Compound & Space group & System & Functional & Remark & Result \\
\hline
orthorhombic Mg$_{3}$TeSe$_{2}$ & Cmc2$_{1}$, No. 36 & (010) surface plane & ML-r2SCAN+rVV10 & - & surface energy σ 0.53 J/m^2 \\
amorphous Te52Nb24Mg24 oxide & - & - & ML-r2SCAN+rVV10 & a learned potential made the glass & Young's modulus 60 GPa \\
tetragonal ordered Ba$_{0.25}$Sr$_{1.75}$GaTaO$_{6}$ & P$\bar{4}$, No. 81 & - & ML-PBE0 & without LO-TO splitting & highest phonon wavenumber at q = 0 (without LO–TO splitting) 865 cm⁻¹ \\
Mo2CrHg3Ga6P12 & P-62m & - & ML-DFT-HSE06 & - & estimated band gap 0.00 eV \\
Ni3Mo2O9 & P21/m & - & ML-DFT-HSE06 & - & total (electronic + ionic) dielectric constant 7.3 \\
tetragonal LiCu$_{2}$SbS$_{4}$ & I$\bar{4}$2m, No. 121 & (101) surface plane & ML-DFT-r2SCAN & - & E$_{vac}$ − E$_{VBM}$ 5.14 eV \\
cubic Fr$_{2}$NaInF$_{6}$ & Fm$\bar{3}$m, No. 225 & neutral indium vacancy (VIn), in the indium-rich limit & ML-DFT-r2SCAN & - & defect formation energy 12.61 eV \\
orthorhombic YHfGe$_{2}$ & Pmn2$_{1}$, No. 31 & (110) surface plane & ML-DFT-r2SCAN & - & surface energy σ 1.22 J/m^2 \\